Estimates for ideal, clean interfaces

[ML-r2SCAN+rVV10] YZn(110)/LiAlSi(110) interface (remark: this method failed a lab check: work of separation): work of separation W_sep = 1.86 J/m²
[ML-r2SCAN+rVV10] ScPt3(111)/AlN(11-20) interface (remark: this method failed a lab check: work of separation): work of separation W_sep = 2.45 J/m²
[ML-r2SCAN+rVV10] ZnSe(110)/Ge2ON2(100) interface: work of separation W_sep = 1.74 J/m²
[ML-r2SCAN+rVV10] PtAl(110)/ScGe2(010) interface: work of separation W_sep = 3.12 J/m²
[ML-r2SCAN+rVV10] AlB2-type YSi2(10-11)/ErAs(100) interface: work of separation W_sep = 1.08 J/m²
[ML-r2SCAN+rVV10] Pbcn BiVO4(010) on Cmc21 Si2N2O(110): work of separation W_sep = 2.15 J/m²
[ML-r2SCAN+rVV10] HfTe3(001)/ThGe(100) interface: work of separation W_sep = 1.03 J/m²
[ML-r2SCAN+rVV10] Pmmn Cu3Al(100) on Pnma InSbS3(001) (remark: this method failed a lab check: work of separation): work of separation W_sep = 1.02 J/m²